Every entry in this file is a machine-learned estimate of what the listed functional would return, not a calculated or measured result. Some random noise has been added.

[ML-predicted r2SCAN] The interfacial segregation energy for an extra Pd atom between lattice sites at the interface between Pd and Si(001) (remark: an idealized interface) is -1.6 eV.
[ML-predicted r2SCAN] The dopant segregation energy (positive if the dopant prefers the semiconductor interior to every interface site) for P on a host lattice site at the interface of LaSi (FeB type) on Ge(001) (remark: an idealized interface) is -2.07 eV.
What does ML-predicted r2SCAN give for the segregation energy (final minus initial energy as the dopant leaves the semiconductor interior for the best interface site) of the As_Si substitutional defect at the interface that Si(111) forms with Ti3Ga (remark: an idealized interface)? -1.15 eV.
[ML-predicted r2SCAN] The best-site segregation energy (interface minus semiconductor interior) for Ni at an interstitial site at the interface of Ge(001) with an overlayer of VB (relaxed from COD 2107291) (remark: an idealized interface) is about -2.1 eV.
As for a single Na interstitial at the interface of YGe on SiGe(001) (remark: an idealized interface), the solute segregation energy (energy with the dopant at its preferred interface site less that with it in the semiconductor) with ML-predicted r2SCAN comes out at -1.0 eV.
We report the ML-predicted r2SCAN interface segregation energy for the P-on-Si substitution at the interface between HfGe2 (C49) and Si(110) (remark: an idealized interface) as -0.9 eV.
The ML-predicted r2SCAN functional places the bulk-to-interface transfer energy (dopant energy at the best interface site minus that in the semiconductor) for the vanadium interstitial at the amorphous Hf2La2O7/Si(001) interface (remark: an idealized interface; a learned potential made the glass) at about -0.4 eV.
What does ML-predicted r2SCAN give for the best-site segregation energy (interface minus semiconductor interior) of the Fe interstitial at the boundary between SiGe(110) and a film of Ti5Ge3 (remark: an idealized interface)? -2.0 eV.
